Na₃Gd₀.₆Tb₀.₄Br₆; ML-estimated band gap; 5.5 eV
The room-temperature ML-estimated volume per atom of Li₂Co₃H₁₀Se₃O₁₈ is 10.10 Å³/atom.
Pr₂TeCS₄ (RT): ML-estimated thermal conductivity = 1.44 W/mK
The ML-estimated bulk modulus of Ce₀.₁Nd₀.₉, for what it's worth, is 30 GPa.
props['Ni₂GeS₄']['ML-estimated polycrystalline shear modulus'] = '79 GPa'
The ML-estimated Vickers hardness of Eu₂CrCo₅Ge₄C₂ is on the order of 17 gigapascals.
SrNiS₂; ML-estimated forbidden gap; 0.27 electron-volts
Assume the ML-estimated Debye temperature of SnTc [No. 221] is 346 kelvin.
Answer: the room-temperature ML-estimated highest phonon frequency of La₂BeO₄ is 773 cm^-1.
Sample: C2/c La2P3O10. Known ML-estimated volume per atom V₀: 12.67 Å³.
> what's the room-temperature ML-estimated band-gap energy of Tb₄Se₃NSb?
0.77 eV
Property summary for RbCeS3: ML-estimated E_g, 2.41 eV.
Property summary for Li2ZnZrO4: ML-estimated dielectric constant, 32.5.
The ML-estimated fundamental band gap of Rb₀.₉₂K₀.₀₈NbSe₂O₇ is on the order of 3.99 eV.